{"compound": "Cs₅AmInH₂I₃Br₄", "space_group": "P4mm", "method": "ML-r²SCAN+rVV10", "CBM effective mass [m_e]": 2.8}
{"compound": "Cu₂SiTe₃", "space_group": "Pnma", "system": "(010) surface", "method": "ML-r²SCAN", "IP [eV]": 4.67}
{"compound": "KF (100) [Fm3̄m] on Si (100) [Fd3̄m], fit 2", "method": "ML-r²SCAN+rVV10 with HSE06 band edges", "hole barrier from KF into Si [eV]": -5.13}
{"compound": "SrCaAcGa4Ir4", "space_group": "P-4", "system": "(001) surface", "method": "ML-r²SCAN", "vacuum work function [eV]": 2.57}
{"compound": "Ca₃Sn₆Te₆I₄Br₂", "space_group": "P6₃/mmc", "method": "ML-r²SCAN+rVV10", "estimated bandgap energy [eV]": 0.87}
{"compound": "NaNp2SiBr15", "space_group": "Pbcn", "method": "ML-HSE06", "estimated bandgap energy [eV]": 1.99}
{"compound": "amorphous Ti56Sn44 oxide", "method": "ML-r²SCAN+rVV10", "remark": "a learned potential made the glass", "ρ [g/cc]": 5.18}
{"compound": "cadmium(II) iodate", "space_group": "P2₁", "method": "ML-r²SCAN", "electronic part of the relative permittivity (εel)": 3.81}